Read every value below as a machine-learned estimate of what the stated method would give, not as a calculation or measurement. Some random noise has been added.

The surrogate HSE06 binding energy (positive if they attract) (between neutral defects) for a Ge monovacancy complexed with Br on the Si site (V_Ge–Br_Si) in zinc-blende Si0.5Ge0.5 (an ordered alloy) is about 2.7 eV.
The complex binding energy for neutral pair from neutral constituents (positive means attraction) obtained with surrogate HSE06 for the La–B complex (La_Si–B_Si) in zinc-blende Si0.5Ge0.5 (ordered alloy) is 1.16 eV.
The short answer is that the surrogate HSE06 pairing energy (> 0 is attractive) for neutral pair from neutral constituents for the (Y(Si)–Ga(Si)) defect complex in diamond cubic silicon is 1.3 eV.
Property: binding energy of the complex (isolated defects minus complex) for neutral defects; system: a complex of the chlorine interstitial and a molybdenum substitutional in diamond-cubic Ge; surrogate HSE06 value: about 0.8 eV.
Using surrogate HSE06, we find that the overall binding energy for the Be3SbV cluster in Ge (remark: all defects neutral) is about 3.7 eV.
At the surrogate HSE06 level, the cumulative binding energy for a monovacancy with one Te and three C substituted in its first shell in diamond cubic silicon (Fd-3m) (remark: all defects neutral) is 4.6 eV.
